Estimates, from a fitted model

For each compound: ML-estimated index n; ML-estimated elastic modulus E [GPa]; ML-estimated linear thermal expansion coefficient [×10⁻⁶ K⁻¹]; ML-estimated melting point [K]; ML-estimated mean atomic volume [Å³ per atom]
CoSr4Ge2C2N6 is 2.2 93 12.4 1438 16.15
WK2O6H4 is 1.6 27.8 29.1 658 13.40
MnIn2Ag2Te5 (manganese indium silver telluride) is 3.1 36.8 6.9 997 32.1
CaGe2(BO4)2 is 1.7 146 8.1 1479 10.99
LaTlTe2 (lanthanum thallium telluride) is 3.2 43.4 15.7 1409 36.6
LuClS is 2.1 49.9 13.6 1631 25.5
Ba0.0495Sr0.129Cd0.541Pb0.2805F2 is 1.6 71 19.9 1144 14.64
Zn3Ca2Si3O11 is 1.7 108 8.0 1616 12.30
CuN2H6I2 is 1.9 18.8 25.4 530 15.13
Li2TcNa2Cs2F10 is 1.5 44.8 28.7 868 14.95
Mo5Fe2Mg2Cs2O20 is 1.9 55 12.6 1284 16.76
AgPb3O4F is 2.4 55 16.8 982 16.76
H5O8S2Y is 1.6 40.2 21.2 616 10.86
Zn3Mg3Na4B6O17 is 1.6 107 14.0 1315 10.41
Sr2IrTaO6 is 2.3 178 7.5 2427 12.61
Sc0.84Ti0.16N (scandium titanium nitride) is 3.0 415 9.3 2895 10.91
SrBr2O6 is 1.7 41.7 33.6 776 16.37
NiCa2Te4Br2O10 is 2.0 55 17.4 1092 17.31
Na2BH4FO4 is 1.4 50.1 23.3 727 9.47
N2Br8ZnF4 is 1.9 13.1 32.1 304 25.8
Ca3Ga2Ti3O12 (calcium gallium titanium oxide) is 2.1 216 9.5 1848 11.42
Mo3InK6H9O18 is 1.7 34.0 27.7 790 13.97
Li14Rb3Sb2Br3O21 is 1.7 67 28.3 1046 12.53
hexagonal Sc0.23Ga0.77N (scandium gallium nitride) (P63mc, hexagonal) is 2.4 225 4.8 2188 11.97